monolayer GaS on Ag(100)
functional: ML-r²SCAN+rVV10
unrelaxed work of separation: 0.47 J/m²

Fe (110) contact to single-layer ZrNCl
functional: ML-r²SCAN+rVV10
unrelaxed work of separation: 0.44 J/m²

Sb (01-12) contact to single-layer h-BN
functional: ML-r²SCAN+rVV10
unrelaxed work of separation: 0.29 J/m²

RuAl (110) contact to single-layer ZrNCl
functional: ML-r²SCAN+rVV10
unrelaxed work of separation: 0.37 J/m²